Estimates for ideal, clean interfaces

ML-predicted r2SCAN+rVV10 gives the ZnGa2Te4(001) [I-4]/CdS(110) [F-43m] interface a work of separation per unit area of 0.51 J m-2.

ML-predicted r2SCAN+rVV10 gives P63/mmc Ti3AlC2(0001) on Fm-3m LaMg3(100) a work of separation per unit area of 2.27 J m-2.

ML-predicted r2SCAN+rVV10 predicts that CuAu(101)/KMgF3(110) (cubic perovskite structure) (remark: this method failed a lab check: a work of adhesion's change between two substrates) has an interface separation energy of 0.47 J m-2.

ML-predicted r2SCAN+rVV10 predicts that the Sn(110) [I41/amd]/Ca2Pt3O8(0001) [R-3m] interface (remark: this method failed a lab check: work of separation) has a work of separation per unit area of 1.14 J m-2.

ML-predicted r2SCAN+rVV10 predicts that CuZn(110)/MoO2(100) (tugarinovite structure) (remark: this method has passed no lab check, and failed one on pairs that react) has an interface separation energy of 1.39 J m-2.

ML-predicted r2SCAN+rVV10 predicts that Sn(100)/Mg-terminated MgB2(0001) (aluminium diboride structure) (remark: this method has passed no lab check, and failed one on pairs that react) has an interface separation energy of 1.61 J m-2.

ML-predicted r2SCAN+rVV10 gives the BiVO4(010) [Pbcn]/AlF3(01-12) [R-3c] interface a work of separation per unit area of 1.22 J m-2.

ML-predicted r2SCAN+rVV10 predicts that Cmcm CrB(010) on Fm-3m CaS(100) (remark: this method failed a lab check: work of separation) has a work of separation per unit area of 1.38 J m-2.